## tetragonal PtCa2N2 (I4/mmm)
ML-HSE results
ion-clamped dielectric constant: 8

## tetragonal Sr3O4 (I41/amd)
ML-HSE results
ion-clamped dielectric constant: 3.2

## triclinic MoAlYO6 (P-1)
ML-r2SCANh results
ion-clamped dielectric constant: 4.0

## U3TiZn3Mo3O23 (P-1)
ML-r²SCAN results
ion-clamped dielectric constant: 3.9

## monoclinic BiBaBS4 (C2/m)
ML-HSE results
ion-clamped dielectric constant: 5.6

## monoclinic Ta2BiLi4SbO12 (Pc)
ML-r²SCAN results
ion-clamped dielectric constant: 4.8

## orthorhombic P2W2O11 (Amm2)
ML-HSE results
ion-clamped dielectric constant: 3.5

## La4N2Se2O (C2/m)
ML-r²SCAN results
ion-clamped dielectric constant: 6.4

## tetragonal PrSeF (P4/nmm)
ML-r²SCAN results
electronic contribution to the dielectric constant from r2SCAN: 6.1

## monoclinic LaCoO3 (lanthanum cobalt oxide) (C2/c)
ML-r2SCAN+U and PBEsol+U results
ion-clamped dielectric constant: 9

## cubic Fe2SrO4 (Fd-3m)
ML-r2SCAN+U and HSE06 results
ion-clamped dielectric constant: 4.4

## monoclinic MnNiAg2O4 (P2/c)
ML-HSE06, on the structure from r2SCAN+U results
ion-clamped dielectric constant: 6.9

## tetragonal SnBe2Nd2O7 (P-421m)
ML-r²SCAN results
ion-clamped dielectric constant: 3.7

## orthorhombic GaLaCd2O5 (Fmmm)
ML-r²SCAN results
ion-clamped dielectric constant: 4.6

## TlY(BO3)2 (R-3)
ML-r²SCAN results
electronic contribution to the dielectric constant from r2SCAN: 3.8

## triclinic Sn5Sr7Ge7S7O22 (P1)
ML-r²SCAN results
electronic contribution to the dielectric constant from r2SCAN: 4.0

## monoclinic OsGaNbLi3O7 (P21/m)
ML-HSE06, on the structure from r2SCAN+U results
ion-clamped dielectric constant: 4.9

## Rb3AsSe4 (R3c)
ML-HSE results
ion-clamped dielectric constant: 3.8

## rhombohedral Hf15Zn16PbO48 (R3)
ML-r²SCAN results
ion-clamped dielectric constant: 4.5

## Y2N2S (P-3m1)
ML-r²SCAN results
ion-clamped dielectric constant: 7.3

## rhombohedral ZrMg2SiO6 (R3)
ML-HSE results
ion-clamped dielectric constant: 3.5

## tetragonal BaK3Sb9P4 (I-42d)
ML-r²SCAN results
electronic contribution to the dielectric constant from r2SCAN: 10

## monoclinic Ge4In16O37S (Pm)
ML-r²SCAN results
electronic contribution to the dielectric constant from r2SCAN: 3.9

## Tl4SnO3 (Cc)
ML-r²SCAN results
ion-clamped dielectric constant: 8

## trigonal GaAg3SiO5 (P3)
ML-r²SCAN results
electronic contribution to the dielectric constant from r2SCAN: 4.5

## tetragonal Ga15AuAs15I (I-4)
ML-HSE results
ion-clamped dielectric constant: 12

## triclinic NbGd3O7 (P-1)
ML-r2SCAN+U and HSE06 results
ion-clamped dielectric constant: 4.4

## monoclinic MoYN3 (C2/c)
ML-r²SCAN results
ion-clamped dielectric constant: 7.0

## BaMnAlF7 (P21/c)
ML-r2SCAN+U and HSE06 results
ion-clamped dielectric constant: 2.2

## scheelite-type sodium yttrium molybdate (I-4)
ML-r²SCAN results
electronic contribution to the dielectric constant from r2SCAN: 4.0

## monoclinic Cu8SrBa15O24 (C2)
ML-HSE results
ion-clamped dielectric constant: 4.3